Estimates from a network trained on simulations for known or invented materials

Zn₂ZrSc₂ [P4/mbm, No. 127], Zn–Sc antisite pair, charge: 0 by ML-DFT (r2SCAN) → energy to exchange two nearby atoms 1.62 eV
P6/mmm TaB2(0001) on Pnma SrGd2O4(001) by ML-r²SCAN+rVV10 with HSE06 band edges (remark: this method failed a lab check; 4f levels left out) → electron barrier 1.34 eV
Pb₇Cs₇SbSe₁₂ [R3, No. 146], (01-12) surface plane by ML-r²SCAN+rVV10 → surface energy 0.28 J/m2
non-crystalline Ta₂O₅-WO₃-PbO (32.9 mol% PbO and 31.6 mol% Ta₂O₅, balance WO₃) by ML-r²SCAN with HSE06's shift (remark: a learned potential made the glass; this method failed a lab check) → predicted Tauc gap 4.09 eV
Zr₂Al₅NiGe₅Mo₂Pd [Cmm2, No. 35] by ML-DFT (r2SCAN) → bulk modulus 142 GPa
hafnium (Hf) [P6₃/mmc, No. 194], dilute limit of Ge doping by ML-DFT (r2SCAN) → heat of solution from its element -0.63 eV
Y5AsN4 [P63/mmc], neutral As vacancy, As-rich by ML-DFT (r2SCAN) → defect formation energy 2.45 eV
AcB₃O₆ [R-3c, No. 167] by ML-r²SCAN+rVV10 → predicted band gap 5.56 eV
amorphous B₀.₈Nd₀.₂O₁.₂₉N₀.₁₄/4H-SiC by ML-r²SCAN with hybrid band edges (remark: a learned potential made the glass; this method failed a lab check; 4f levels left out) → electron barrier 2.35 eV
amorphous Si68Mg24Ti5Al3 oxide by ML-DFT (r2SCAN) (remark: a learned potential made the glass) → predicted gap with tail states 3.33 eV
non-crystalline ZnO-TeO₂-Ga₂O₃-Al₂O₃ (24.3 mol% TeO₂, 3.2 mol% Ga₂O₃ and 2.6 mol% Al₂O₃, balance ZnO) by ML-r²SCAN+rVV10 (remark: a learned potential made the glass) → Young's modulus 74 GPa
amorphous Zr74Y26 oxide by ML-DFT (r2SCAN) (remark: a learned potential made the glass) → static dielectric constant 22.7
amorphous Ge30Ga24S46 by ML-r²SCAN+D3 (remark: a learned potential made the glass) → formation energy -0.35 eV/atom
ReSeTe [C2/c, No. 15] by ML-vdW-DF-cx → predicted band gap 0.61 eV
amorphous As35Pb65 by ML-r²SCAN+rVV10 (remark: a learned potential made the glass) → Young's modulus 27.7 GPa
Zr₂KO₂N [P-6m2, No. 187] by ML-DFT (PBEsol) → predicted band gap 0.00 eV